Estimates for ideal, clean interfaces

Cu2GeTe3 (010) [Imm2] deposited on Y3Ge5 (010) [Fdd2] by ML-r2SCAN+rVV10 → work of separation 1 J/m²
WSi2 (101) [I4/mmm] deposited on FeSi (110) [P213] by ML-r2SCAN+rVV10 (remark: this method failed a lab check: work of separation) → work of separation 3.9 J/m²
I4/m Nb5Te4(110) on P-3m1 PtSe2(0001) by ML-r2SCAN+rVV10 → work of separation 0.4 J/m²
WS2 (0001) [P63/mmc] deposited on Fe2O3 (0001) [R-3c] by ML-r2SCAN+rVV10 → work of separation 0.4 J/m²
YSi2 (001) [I41/amd] deposited on TiGe2 (111) [Fddd] by ML-r2SCAN+rVV10 → work of separation 1.9 J/m²
PrMg2 (111) [Fd-3m] deposited on LaPt2 (111) [Fd-3m] by ML-r2SCAN+rVV10 → work of separation 2.4 J/m²
MgPd (110) [Pm-3m] deposited on LiGa (111) [Fd-3m] by ML-r2SCAN+rVV10 → work of separation 1.3 J/m²
Al (111) [Fm-3m] deposited on YGe (010) [Cmcm] by ML-r2SCAN+rVV10 → work of separation 1.8 J/m²
F-43m InP(110) on I-42d CuGaTe2(110) by ML-r2SCAN+rVV10 → work of separation 1.3 J/m²
Zr (0001) [P63/mmc] deposited on CaMg2Sb2 (0001) [P-3m1] by ML-r2SCAN+rVV10 (remark: this method failed a lab check: work of separation) → work of separation 1.6 J/m²
Au (110) [Fm-3m] deposited on AgGaS2 (101) [I-42d] by ML-r2SCAN+rVV10 (remark: this method failed a lab check: work of separation) → work of separation 1.2 J/m²
Ba4Sb2O (001) [I4/mmm] deposited on Mg2Si (111) [Fm-3m] by ML-r2SCAN+rVV10 → work of separation 0.8 J/m²
NdPt2 (100) [Fd-3m] deposited on TaNi2 (112) [I4/mmm] by ML-r2SCAN+rVV10 → work of separation 3.9 J/m²
Cs (110) [Im-3m] deposited on ZrW2 (110) [Fd-3m] by ML-r2SCAN+rVV10 → work of separation 0.9 J/m²
Sr3GaN3 (0001) [P63/m] deposited on BiI3 (0001) [R-3] by ML-r2SCAN+rVV10 → work of separation 0.5 J/m²
HfSi (001) [Pnma] deposited on YZn (111) [Pm-3m] by ML-r2SCAN+rVV10 → work of separation 2.6 J/m²
Pt (110) [Fm-3m] deposited on NaLuS2 (10-14) [R-3m] by ML-r2SCAN+rVV10 (remark: this method failed a lab check: work of separation) → work of separation 2.1 J/m²
NdGa2 (0001) [P6/mmm] deposited on TiGe2 (010) [Fddd] by ML-r2SCAN+rVV10 → work of separation 2.4 J/m²
HoTl (110) [Pm-3m] deposited on HfW2 (111) [Fd-3m] by ML-r2SCAN+rVV10 → work of separation 3.6 J/m²
Fm-3m Ni(110) on I4/mmm MoSi2(001) by ML-r2SCAN+rVV10 → work of separation 4.4 J/m²
Au (100) [Fm-3m] deposited on AgLaOS (102) [P4/nmm] by ML-r2SCAN+rVV10 (remark: this method failed a lab check: work of separation) → work of separation 1.3 J/m²
Co (110) [Fm-3m] deposited on RbBr (110) [Fm-3m] by ML-r2SCAN+rVV10 (remark: this method failed a lab check: work of separation) → work of separation 0.4 J/m²
Cmcm ScGe(111) on P63/mmc Co(0001) by ML-r2SCAN+rVV10 → work of separation 3 J/m²
Ni3C (01-12) [R-3c] deposited on Ca2SiO4 (110) [Pnma] by ML-r2SCAN+rVV10 (remark: this method failed a lab check: work of separation) → work of separation 0.7 J/m²
V3Sn (111) [Pm-3n] deposited on Ho (0001) [P63/mmc] by ML-r2SCAN+rVV10 → work of separation 3.3 J/m²
SrAs (10-10) [P-62m] deposited on SrBiO3 (010) [P21/c] by ML-r2SCAN+rVV10 → work of separation 2.2 J/m²
Ta2C (01-11) [P-3m1] deposited on CsAu (110) [Pm-3m] by ML-r2SCAN+rVV10 (remark: this method failed a lab check: work of separation) → work of separation 1.3 J/m²
Ag (111) on cubic perovskite-structured SrMoO3 (110) by ML-r2SCAN+rVV10 (remark: this method has passed no lab check, and failed one on pairs that react) → work of separation 1 J/m²
V (100) [Im-3m] deposited on TaSi2 (10-11) [P6422] by ML-r2SCAN+rVV10 → work of separation 4.7 J/m²
Pm-3m RbCaF3(110) on F-43m SiGe(110) by ML-r2SCAN+rVV10 → work of separation 1 J/m²
Pm-3n Nb3Sn(110) on R-3 Mo3Te4(01-12) by ML-r2SCAN+rVV10 → work of separation 2.6 J/m²
PtTe (0001) [R-3m] deposited on Al (100) [Fm-3m] by ML-r2SCAN+rVV10 → work of separation 0.8 J/m²